Rough figures, taken from calculations and perturbed at random.

For the binding energy Eb (energy cost of separating the pair) for neutral pair from neutral constituents of the Cd_Ga-Sc_Ga complex in wurtzite gallium nitride (#186), approximate HSE06 yields about 0.42 eV.
Evaluating the binding energy Eb (energy cost of separating the pair) for neutral pair from neutral constituents for the N_O-Sc_Hf complex in ferroelectric orthorhombic hafnium oxide with approximate HSE06 gives about 1.49 eV.
The value we adopt for the approximate HSE06 binding energy Eb (energy cost of separating the pair) for neutral pair from neutral constituents of the F_i-F_i complex in zincblende Si0.5Ge0.5 (alloy in an ordered configuration) (remark: F_i–F_i(0) can rearrange into a lower defect; F_i can rearrange into a lower defect) is about 1.45 eV.
We consider Na on Ca's site next to a vacancy of F in CaF2 (Fm-3m), for which the approximate HSE06 binding energy Eb (energy cost of separating the pair) for neutral pair from neutral constituents is about 7.32 eV.
Question: For As on N's site next to F on N's site in wurtzite GaN (P63mc), what is the binding energy Eb (energy cost of separating the pair) for neutral pair from neutral constituents in approximate HSE06? Answer: about 1.4 eV.
The approximate HSE06 binding energy Eb (energy cost of separating the pair) for neutral pair from neutral constituents for Au on Si's site next to interstitial Si in diamond cubic Si (Fd-3m) (remark: Au_Si–Si_i(0) has rearranged away from the named sites) is 3.45 eV.
The table lists the approximate HSE06 binding energy Eb (energy cost of separating the pair) for neutral pair from neutral constituents for the Si_Al-H_i complex in rhombohedral lanthanum aluminate (#167) as 2.8 eV.
For the P_In-S_P complex in zincblende indium phosphide, the binding energy Eb (energy cost of separating the pair) for neutral pair from neutral constituents expected from approximate HSE06 is about 0.9 eV.
In this work, the binding energy Eb (energy cost of separating the pair) for neutral pair from neutral constituents for Cl on S's site next to a vacancy of S in 2H-WS2 (P63/mmc) at the approximate HSE06 level is about 0.16 eV.
The binding energy Eb (energy cost of separating the pair) for neutral pair from neutral constituents obtained with approximate HSE06 for the C_Si-H_i complex in β-silicon nitride is about 2.2 eV.
With approximate HSE06, the binding energy Eb (energy cost of separating the pair) for neutral pair from neutral constituents for the Mg_Al-Sr_La complex in rhombohedral lanthanum aluminate is about 0.63 eV.
